Machine-learning estimates, not calculations

formula, method, remark, ideal work of separation (W_sep) [J/m^2]
VB(010) (Cmcm)/SrSi6N8(100) (Imm2) interface, ML-predicted r²SCAN+rVV10, this method failed a lab check: work of separation, 3.11
Co2FeAl(111) (Fm-3m)/Fe2B(101) (I4/mcm) interface, ML-predicted r²SCAN+rVV10, -, 3.98
Ga2O3(01-12) (R-3c)/Bi2MoO6(120) (Pca2_1) interface, ML-predicted r²SCAN+rVV10, -, 1.24
YSi2(10-11) (P6/mmm)/K2O(111) (Fm-3m) interface, ML-predicted r²SCAN+rVV10, this method failed a lab check: work of separation, 0.41